Machine-learning estimates, not calculations

{"formula": "zircon-type HfSiO4", "case": "complex of a silicon-on-hafnium antisite defect and an aluminum dopant on a hafnium site", "xc": "ML-predicted HSE", "remark": "shallow levels aren't counted", "E(2+/1+) - E_VBM [eV]": 0.29}
{"formula": "4H-SiC", "case": "complex of a lutetium dopant on a silicon site and a chlorine dopant on a carbon site", "xc": "estimated HSE", "remark": "shallow levels aren't counted", "E(1+/0) - E_VBM [eV]": 2.57}
{"formula": "hexagonal La2O3", "case": "complex of an antimony dopant on a lanthanum site and a germanium dopant on a lanthanum site", "xc": "ML-predicted HSE", "remark": "shallow levels aren't counted", "E(3-/5-) - E_VBM [eV]": 4.65}
{"formula": "monoclinic HfO2", "sg": "P21/c", "case": "N on O's site next to N on O's site", "xc": "ML-predicted HSE", "remark": "shallow levels aren't counted", "E(6+/4+) - E_VBM [eV]": 0.49}
{"formula": "2H-MoS2", "sg": "P63/mmc", "case": "Ag on Mo's site next to Se on S's site", "xc": "surrogate HSE", "remark": "shallow levels aren't counted", "E(0/1-) - E_VBM [eV]": 0.43}
{"formula": "rutile GeO2", "case": "complex of a vanadium interstitial defect and a carbon interstitial defect", "xc": "ML-HSE", "remark": "shallow levels aren't counted", "E(7+/5+) - E_VBM [eV]": 0.68}
{"formula": "monoclinic ZrO2", "case": "complex of an arsenic dopant on an oxygen site and an aluminum dopant on a zirconium site", "xc": "ML-predicted HSE", "remark": "shallow levels aren't counted", "E(6+/4+) - E_VBM [eV]": 0.9}
{"formula": "Si2N2O", "sg": "Cmc21", "case": "complex of a nitrogen-on-oxygen antisite defect and an indium dopant on a silicon site", "xc": "ML-estimated HSE", "remark": "shallow levels aren't counted", "E(2+/1+) - E_VBM [eV]": 0.58}
{"formula": "beta-Si3N4", "case": "complex of a manganese interstitial defect and a missing nitrogen atom", "xc": "ML-predicted HSE", "remark": "shallow levels aren't counted", "E(2-/3-) - E_VBM [eV]": 5.63}
{"formula": "β-Ga2O3", "sg": "C2/m", "case": "complex of a silicon dopant on a gallium site and an iron dopant on a gallium site", "xc": "ML-estimated HSE", "remark": "shallow levels aren't counted", "E(2+/1+) - E_VBM [eV]": 0.39}
{"formula": "fluorite CaF2", "case": "complex of a sulfur dopant on a fluorine site and an oxygen dopant on a fluorine site", "xc": "ML-predicted HSE", "remark": "shallow levels aren't counted", "E(0/1-) - E_VBM [eV]": 5.17}
{"formula": "diamond-cubic Ge", "sg": "Fd-3m", "case": "complex of a lithium interstitial defect and an iron interstitial defect", "xc": "ML-estimated HSE", "remark": "shallow levels aren't counted", "E(2+/1+) - E_VBM [eV]": 0.18}
{"formula": "zinc-blende ZnS", "sg": "F-43m", "case": "Cu on Zn's site next to Si on Zn's site", "xc": "ML-predicted HSE", "remark": "shallow levels aren't counted", "E(2+/1+) - E_VBM [eV]": 0.11}
{"formula": "wurtzite ZnO", "case": "complex of a sodium dopant on a zinc site and a carbon dopant on an oxygen site", "xc": "ML-HSE", "remark": "shallow levels aren't counted", "E(4+/3+) - E_VBM [eV]": 0.77}
{"formula": "HfZrO4", "sg": "Pc", "case": "complex of a calcium dopant on a hafnium site and a boron dopant on a hafnium site, ordered mixed crystal", "xc": "ML-predicted HSE", "remark": "shallow levels aren't counted", "E(1-/3-) - E_VBM [eV]": 1.76}
{"formula": "B1 MgO", "case": "complex of a hafnium dopant on a magnesium site and a copper dopant on a magnesium site", "xc": "ML-estimated HSE", "remark": "shallow levels aren't counted", "E(1+/0) - E_VBM [eV]": 5.67}